Neural-network predictions for real and hypothetical materials (not calculations).

| crystal | space group | system | theory | remark | result |
|---|---|---|---|---|---|
| amorphous Ge44As27Pb29 | - | - | ML-r2SCAN+rVV10 | a learned potential made the glass | mass density (ρ) 6.64 g/cm^3 |
| glassy Si0.41W0.39Hf0.2O2.39 | - | - | ML-r2SCAN+rVV10 | a learned potential made the glass | Young's modulus E 49.0 GPa |
| Ca3PdO2(BO3)2 | P3 | - | ML-r2SCAN | - | static k value 11.4 |
| Na2PbO3 (sodium plumbate) | C2/m | (0 0 1)-oriented surface | ML-r2SCAN | - | ionisation energy 3.91 eV |